# Properties predicted by machine learning for possibly hypothetical materials (not first-principles results)

When Ag2AlBa2CdF14 (C2/c) is calculated with ML-r2SCAN shifted to the HSE06 gap, the refractive index in the long-wavelength limit is 1.82.
We ran ML-r2SCAN+U shifted to the HSE06 gap on CaCuF6Tl2 (P4/mmm) and found that its refractive index in the long-wavelength limit is 1.71.
We ran ML-r2SCAN shifted to the HSE06 gap on Cs4PbSiZn2 (Amm2) and found that its refractive index in the long-wavelength limit is 3.02.
When B15K7Lu2O30Sr (R32) is calculated with ML-r2SCAN shifted to the HSE06 gap, the refractive index in the long-wavelength limit is 1.531.
We ran ML-r2SCAN shifted to the HSE06 gap on Ce3WN6 (Cmc21) and found that its refractive index in the long-wavelength limit is 2.94.
When CaInMnO6Ti (Pc) is calculated with ML-r2SCAN+U shifted to the HSE06 gap, the refractive index in the long-wavelength limit is 2.18.
When Ag3ISe (R3) is calculated with ML-r2SCAN shifted to the HSE06 gap, the refractive index in the long-wavelength limit is 2.75.
We ran ML-r2SCAN shifted to the HSE06 gap with spin–orbit coupling on KSrBeSb (P2/m) and found that its refractive index in the long-wavelength limit is 2.76.
We ran ML-r2SCAN shifted to the HSE06 gap on O6RhSr2Zn (P2_1/c) and found that its refractive index in the long-wavelength limit is 3.06.
We ran ML-r2SCAN+U shifted to the HSE06 gap on Ag2SnF8 (C2/m) and found that its refractive index in the long-wavelength limit is 1.71.
We ran ML-r2SCAN+rVV10 shifted to the HSE06 gap on C8H10I6O5 (P21) and found that its refractive index in the long-wavelength limit is 1.96.
When K3VO3Se (R3c) is calculated with ML-r2SCAN shifted to the HSE06 gap, the refractive index in the long-wavelength limit is 1.84.
We ran ML-r2SCAN shifted to the HSE06 gap on F7RbTc (C2/c) and found that its refractive index in the long-wavelength limit is 1.65.
We ran ML-r2SCAN+U+rVV10 shifted to the HSE06 gap on F2Mn (C2/m) and found that its refractive index in the long-wavelength limit is 1.516.
When HgCd3Te8 (R-3) is calculated with ML-r2SCAN+rVV10 shifted to the HSE06 gap, the refractive index in the long-wavelength limit is 3.69.
We ran ML-r2SCAN+rVV10 shifted to the HSE06 gap on BaBiEu2Na3Sb2 (Amm2) and found that its refractive index in the long-wavelength limit is 2.95.
We ran ML-r2SCAN shifted to the HSE06 gap on CuGaN4Si2 (Pc) and found that its refractive index in the long-wavelength limit is 2.14.
When CsKRb4Np2O12 (P-1) is calculated with ML-r2SCAN shifted to the HSE06 gap with spin–orbit coupling, the refractive index in the long-wavelength limit is 1.79.
We ran ML-r2SCAN shifted to the HSE06 gap on NaO3Os (R-3c) and found that its refractive index in the long-wavelength limit is 3.33.
We ran ML-r2SCAN shifted to the HSE06 gap on AgIn2S4Tl (I-4) and found that its refractive index in the long-wavelength limit is 2.55.
We ran ML-r2SCAN shifted to the HSE06 gap on Be3CdSe4 (P-43m) and found that its refractive index in the long-wavelength limit is 2.38.
We ran ML-r2SCAN shifted to the HSE06 gap on Br14Cl2GePd7 (Pa-3) and found that its refractive index in the long-wavelength limit is 2.61.
We ran ML-r2SCAN shifted to the HSE06 gap on N2ZnZr (Pnma) and found that its refractive index in the long-wavelength limit is 2.69.
We ran ML-r2SCAN shifted to the HSE06 gap on GaO5SrTa (C2/c) and found that its refractive index in the long-wavelength limit is 1.91.
When Ba2HfSe4 (P2_1/m) is calculated with ML-r2SCAN+rVV10 shifted to the HSE06 gap, the refractive index in the long-wavelength limit is 2.32.
We ran ML-r2SCAN shifted to the HSE06 gap on CuH4Na3 (Pmmn) and found that its refractive index in the long-wavelength limit is 1.89.
When Bi8Cs20Fe3Pt (P3c1) is calculated with ML-r2SCAN+rVV10 shifted to the HSE06 gap, the refractive index in the long-wavelength limit is 2.71.
When KPB2O6 (Pmn21) is calculated with ML-r2SCAN shifted to the HSE06 gap, the refractive index in the long-wavelength limit is 1.538.
When C11H13BrO2Te (Cc) is calculated with ML-r2SCAN+rVV10 shifted to the HSE06 gap, the refractive index in the long-wavelength limit is 1.85.
We ran ML-r2SCAN+U shifted to the HSE06 gap on F8Mn3Zn (C222) and found that its refractive index in the long-wavelength limit is 1.475.
We ran ML-r2SCAN shifted to the HSE06 gap on SrCaAsF (P4/nmm) and found that its refractive index in the long-wavelength limit is 2.39.
When Sc2S6O21 (P-1) is calculated with ML-r2SCAN shifted to the HSE06 gap, the refractive index in the long-wavelength limit is 1.60.